Estimates for ideal, clean interfaces

{"compound": "film of HfRu(100) on As(0001)", "method": "ML-predicted r2SCAN+rVV10", "work of separation [J/m²]": 2.69}
{"compound": "film of TlF3(010) on HfSiO4(110)", "method": "ML-predicted r2SCAN+rVV10", "work of separation [J/m²]": 1.27}
{"compound": "film of HoMg(100) on ZrS3(001)", "method": "ML-predicted r2SCAN+rVV10", "remark": "this method failed a lab check: work of separation", "work of separation [J/m²]": 3.13}
{"compound": "film of MoSi2(001) on LaOCl(001)", "method": "ML-predicted r2SCAN+rVV10", "remark": "this method failed a lab check: work of separation", "work of separation [J/m²]": 0.35}
{"compound": "Pnma SrCaGe(001) on I4/mmm Ba2SnO4(001)", "method": "ML-predicted r2SCAN+rVV10", "work of separation [J/m²]": 0.79}
{"compound": "film of Gd2BiO2(103) on BaGeO3(001)", "method": "ML-predicted r2SCAN+rVV10", "remark": "this method failed a lab check: work of separation", "work of separation [J/m²]": 1.16}
{"compound": "film of cubic ZrO2(111) on NbBO4(100)", "method": "ML-predicted r2SCAN+rVV10", "work of separation [J/m²]": 1.39}
{"compound": "film of NiS(11-20) on LaRh2(111)", "method": "ML-predicted r2SCAN+rVV10", "work of separation [J/m²]": 2.51}
{"compound": "film of LaFeO3(100) on CaF2(110)", "method": "ML-predicted r2SCAN+rVV10", "work of separation [J/m²]": 1.07}
{"compound": "Pnnm NiSb2(010) on C2/m Pt3Si(110)", "method": "ML-predicted r2SCAN+rVV10", "work of separation [J/m²]": 1.99}
{"compound": "Pnma ZrGe(110) on Cmcm HfSi2(021)", "method": "ML-predicted r2SCAN+rVV10", "work of separation [J/m²]": 2.49}
{"compound": "film of Ru4Si3(001) on Mo2GaC(0001)", "method": "ML-predicted r2SCAN+rVV10", "work of separation [J/m²]": 5}
{"compound": "film of NbSi2(0001) on CaCl2(010)", "method": "ML-predicted r2SCAN+rVV10", "remark": "this method failed a lab check: work of separation", "work of separation [J/m²]": 0.8}
{"compound": "I41md TaP(001) on P63/mmc La(0001)", "method": "ML-predicted r2SCAN+rVV10", "work of separation [J/m²]": 3.52}
{"compound": "Pt(111) coating on N-terminated TaN(11−21) (ε-TaN type)", "method": "ML-predicted r2SCAN+rVV10", "remark": "this method has passed no lab check, and failed one on pairs that react", "work of separation [J/m²]": 3.3}
{"compound": "film of MoC(10-11) on ScS(100)", "method": "ML-predicted r2SCAN+rVV10", "work of separation [J/m²]": 2.69}